# Neural-network predictions for possibly hypothetical materials (not simulated directly)

Calculations on triclinic Gd3AlO6 (gadolinium aluminum oxide) (P-1) with ML-r2SCAN yield an orientation-averaged linear expansion coefficient α(300 K) of 7 ppm/K.
With ML-r²SCAN, quasi-harmonic to first order, we obtain for MgScZrN3 (P3112) an α_V/3 at room temperature (r2SCAN) of 9 ppm/K.